Surrogate-model predictions

Within ML-r2SCAN+rVV10, the KErTe2(11-20)/CaF2(111) interface is found to have an interfacial work of separation of 0.46 J/m2. Within ML-r2SCAN+rVV10, the Ca3PN(100)/K2PtCl6(110) interface is found to have an interfacial work of separation of 1.4 J/m2. the ScTe(10-10)/BeO(10-10) interface was studied in ML-r2SCAN+rVV10 (remark: this method failed a lab check: work of separation), where its interfacial work of separation equals 0.38 J/m2. Pm-3m KHgF3(110) on F-43m Li2AgSb(110) was studied in ML-r2SCAN+rVV10, where its interfacial work of separation equals 2.19 J/m2. Within ML-r2SCAN+rVV10, the NiB(010)/ZrGe(001) interface is found to have an interfacial work of separation of 2.21 J/m2. the Pd(110)/TiSi(001) interface was studied in ML-r2SCAN+rVV10, where its interfacial work of separation equals 3.96 J/m2. Within ML-r2SCAN+rVV10, the Sc2S3(001)/InP(110) interface is found to have an interfacial work of separation of 0.64 J/m2. Within ML-r2SCAN+rVV10, the LaNi2(111)/AlN(10-10) interface (remark: this method failed a lab check: work of separation) is found to have an interfacial work of separation of 2.05 J/m2. Cmmm Nb5B6(010) on Pmmn Cu3Sn(100) was studied in ML-r2SCAN+rVV10, where its interfacial work of separation equals 3.44 J/m2. the Ca2SnO4(111)/SrCN2(01-12) interface was studied in ML-r2SCAN+rVV10, where its interfacial work of separation equals 0.85 J/m2. the cubic ZrO2(111)/B6As(10-11) interface was studied in ML-r2SCAN+rVV10, where its interfacial work of separation equals 1.48 J/m2. Pm-3m Pd3Sn(110) on Pnma PtSi(011) was studied in ML-r2SCAN+rVV10, where its interfacial work of separation equals 3.07 J/m2. Within ML-r2SCAN+rVV10, the LaCu2(0001)/Ti2O(10-10) interface is found to have an interfacial work of separation of 3.58 J/m2. Within ML-r2SCAN+rVV10, Fd-3m LaNi2(100) on Fm-3m Ag(110) is found to have an interfacial work of separation of 2.27 J/m2. Within ML-r2SCAN+rVV10, the TiTc(111)/Bi2O2Se(101) interface (remark: this method failed a lab check: work of separation) is found to have an interfacial work of separation of 2.87 J/m2. the cubic TaN(100)/TiPtSn(100) interface was studied in ML-r2SCAN+rVV10 (remark: this method failed a lab check: work of separation), where its interfacial work of separation equals 1.99 J/m2. the VNi3(001)/TaIr3(100) interface was studied in ML-r2SCAN+rVV10, where its interfacial work of separation equals 5.8 J/m2. I41md TaP(001) on P63mc ZnO(11-20) was studied in ML-r2SCAN+rVV10 (remark: this method failed a lab check: work of separation), where its interfacial work of separation equals 3 J/m2. P-3m1 MgBe2N2(0001) on F-43m BN(111)B was studied in ML-r2SCAN+rVV10, where its interfacial work of separation equals 3.93 J/m2. Within ML-r2SCAN+rVV10, the NbAs(001)/BaI2(100) interface (remark: this method failed a lab check: work of separation) is found to have an interfacial work of separation of 0.75 J/m2. Within ML-r2SCAN+rVV10, a Pd(111) coating on BaO-terminated cubic perovskite-structured BaTiO3(001) (remark: this method failed a lab check: a work of adhesion's change between two substrates) is found to have an interfacial work of separation of 0.89 J/m2. Within ML-r2SCAN+rVV10, an Ag(001) coating on C40-structured VSi2(0001) (remark: this method has passed no lab check, and failed one on pairs that react) is found to have an interfacial work of separation of 2.13 J/m2. the NbIr(110)/ScNbO4(110) interface was studied in ML-r2SCAN+rVV10 (remark: this method failed a lab check: work of separation), where its interfacial work of separation equals 2.21 J/m2. Within ML-r2SCAN+rVV10, P4/mbm YB4(100) on Pm-3m MgAu(111) is found to have an interfacial work of separation of 2.27 J/m2. Pm-3m ThTe(110) on Pm-3m ZrRh3(110) was studied in ML-r2SCAN+rVV10, where its interfacial work of separation equals 4.5 J/m2. P63/mmc Ti2InN(0001) on P63/mmc MoTe2(0001) was studied in ML-r2SCAN+rVV10 (remark: this method failed a lab check: work of separation), where its interfacial work of separation equals 1.94 J/m2. Fm-3m ScS(100) on Cmcm BaPd(111) was studied in ML-r2SCAN+rVV10, where its interfacial work of separation equals 0.75 J/m2. Within ML-r2SCAN+rVV10, a Ca(111) coating on TiAl-terminated antiperovskite-structured Ti3AlN(111) (remark: this method has passed no lab check, and failed one on pairs that react) is found to have an interfacial work of separation of 2.05 J/m2. the Ni2In3(10-10)/LuRh2(110) interface was studied in ML-r2SCAN+rVV10, where its interfacial work of separation equals 3.24 J/m2. the TmTl(110)/LaSF(001) interface was studied in ML-r2SCAN+rVV10 (remark: this method failed a lab check: work of separation), where its interfacial work of separation equals 1.28 J/m2. Within ML-r2SCAN+rVV10, P-62m TaN(11-20) on Fm-3m YSe(100) is found to have an interfacial work of separation of 2.65 J/m2. the ZrN(100)/ThIr5(0001) interface was studied in ML-r2SCAN+rVV10, where its interfacial work of separation equals 3.85 J/m2.